## NdCoAl4 in Pmma, (001) surface
an ML model of the study of adsorption in HSE06+D4 (starting from r2SCAN's structures) results
HSE06+D4 adsorption energy of hydrogen: -0.89 eV

## CuInS<sub>2</sub>(101) with a BaMg<sub>2</sub>P<sub>2</sub>(0001) overlayer
ML-r2SCAN+rVV10 results
remark: this method failed a lab check
ideal work of separation (W<sub>sep</sub>): 0.87 J/m²

## Mo<sub>5</sub>N<sub>2</sub> in No. 15
ML-DFT-r2SCAN results
plasma frequency ω<sub>p</sub>: 3.11 eV

## amorphous P58H29Al13 at 1.668 g/cm³
ML-r2SCAN+rVV10 results
remark: a learned potential made the glass
Young's modulus E: 33.9 GPa